Machine-learning estimates, not calculations

1. AgMg(110) on PtSi(011) (MnP structure): surrogate r2SCAN+rVV10 (remark: this method has passed no lab check, and failed one on pairs that react) separation work 2.2 J/m^2
2. rhombohedral RbHoSe2 (0001)/SiO2 (101) (P4_12_12) interface: surrogate r2SCAN+rVV10 ideal work of separation (W_sep) 0.5 J/m^2
3. diamond-structured C (111)/Os (0001) interface: surrogate r2SCAN+rVV10 (remark: this method failed its lab check) separation work 2.7 J/m^2
4. PtSi (111)/Pt (111) interface: surrogate r2SCAN+rVV10 (remark: this method has passed no lab check, and failed one on pairs that react) separation work 3.7 J/m^2
5. Im-3m Fe(110) on P3121 BiPO4(0001): surrogate r2SCAN+rVV10 (remark: this method failed a lab check: work of separation) ideal work of separation (W_sep) 1.3 J/m^2
6. hexagonal Ti5Si3 (10-10)/cubic BaZrO3 (110) interface: surrogate r2SCAN+rVV10 (remark: this method failed a lab check: work of separation) ideal work of separation (W_sep) 2.3 J/m^2
7. cubic KZnF3 (110)/tetragonal Bi2O2Te (103) interface: surrogate r2SCAN+rVV10 ideal work of separation (W_sep) 0.6 J/m^2
8. I4/mcm Ta2Si(211) on P-6m2 TaN(10-11): surrogate r2SCAN+rVV10 ideal work of separation (W_sep) 4.6 J/m^2
9. Pm-3m NbRh3(111) on P63/mmc Ti2InN(0001): surrogate r2SCAN+rVV10 ideal work of separation (W_sep) 5.4 J/m^2
10. B-terminated MgB2 (0001)/Ce (111) interface: surrogate r2SCAN+rVV10 (remark: this method has passed no lab check, and failed one on pairs that react) separation work 5.4 J/m^2
11. SrVO3 (110)/Co (0001) interface: surrogate r2SCAN+rVV10 (remark: this method has passed no lab check, and failed one on pairs that react) separation work 1.5 J/m^2
12. hexagonal Ru7B3 (10-10)/post-perovskite CaPtO3 (010) interface: surrogate r2SCAN+rVV10 (remark: this method failed a lab check: work of separation) ideal work of separation (W_sep) 2.7 J/m^2
13. P-6m2 TaN(10-10) on Pnma LaYO3(100): surrogate r2SCAN+rVV10 (remark: this method failed a lab check: work of separation) ideal work of separation (W_sep) 1.5 J/m^2
14. rhombohedral Ni3Se2 (10-11)/δ-NbN (100) interface: surrogate r2SCAN+rVV10 ideal work of separation (W_sep) 1.3 J/m^2
15. Ti2N (111)/Al (111) interface: surrogate r2SCAN+rVV10 (remark: this method has passed no lab check, and failed one on pairs that react) separation work 2.4 J/m^2
16. orthorhombic TcP3 (100)/rhombohedral B6As (0001) interface: surrogate r2SCAN+rVV10 ideal work of separation (W_sep) 3.9 J/m^2
17. P21/c MoO2(010) on Pca21 Bi2MoO6(120): surrogate r2SCAN+rVV10 (remark: this method failed a lab check: work of separation) ideal work of separation (W_sep) 1.7 J/m^2
18. Pnma AlO2H(100) on Immm Na2PtO2(011): surrogate r2SCAN+rVV10 ideal work of separation (W_sep) 0.6 J/m^2
19. C2/m Ti8Se3(001) on P-3m1 Ni2In3(01-11): surrogate r2SCAN+rVV10 ideal work of separation (W_sep) 2.3 J/m^2
20. tetragonal HfH2 (112)/orthorhombic YSi (111) interface: surrogate r2SCAN+rVV10 ideal work of separation (W_sep) 1.9 J/m^2
21. GaSe (0001) (P6_3/mmc)/phase III KNO3 (11-20) interface: surrogate r2SCAN+rVV10 ideal work of separation (W_sep) 0.2 J/m^2
22. L12 ScRh3 (111)/CsCl-type PrHg (110) interface: surrogate r2SCAN+rVV10 ideal work of separation (W_sep) 3 J/m^2
23. fcc Ag (100)/tetragonal InGaSb2 (100) [zincblende (110)] interface: surrogate r2SCAN+rVV10 (remark: this method failed a lab check: work of separation) ideal work of separation (W_sep) 1.2 J/m^2
24. cubic TaC (100)/tetragonal MnF2 (100) interface: surrogate r2SCAN+rVV10 (remark: this method failed a lab check: work of separation) ideal work of separation (W_sep) 1.2 J/m^2